Rough figures, taken from calculations and perturbed at random.

Based on approximate r2SCAN, the energy of an interstitial in bulk GaAs relative to the main interface site for Cu as an interstitial at the interface of In0.25Ga0.75As on GaAs(001) (1.56×10¹⁴ per cm²) is estimated at 0.2 eV.
When Br in an interfacial interstitial site of the Ge-on-Si$_{0.25}$Ge$_{0.75}$(001) heterostructure (sheet concentration of 1.59×10¹⁴ atoms/cm²) (remark: the alloy is an ordered stand-in) is treated with approximate HSE06, the interfacial interstitial energy relative to the main interface site is about -0.04 eV.
The short answer is that the approximate HSE06 energy on the Ga site in the third GaN atomic layer relative to the main interface site for Ge_Al or Ge_Ga at the Al$_{0.25}$Ga$_{0.75}$N/GaN(0001) interface (sheet concentration of 2.85×10¹⁴ atoms/cm²) is about 0.02 eV.
The predicted total energy with the impurity replacing As in the first atomic layer of GaAs minus that with it at the main interface site for Se replacing As at the interface between Al$_{0.5}$Ga$_{0.5}$As and the GaAs(001) substrate (sheet concentration of 1.56×10¹⁴ atoms/cm²), using approximate HSE06, is 0.06 eV.
Turning to B_Ga or B_In at the In$_{0.25}$Ga$_{0.75}$As/GaAs(001) interface (sheet concentration of 1.56×10¹⁴ atoms/cm²), the approximate r2SCAN substitutional impurity energy on the indium site in the second atomic plane of In$_{0.25}$Ga$_{0.75}$As, referenced to the principal interface site amounts to 0.1 eV.
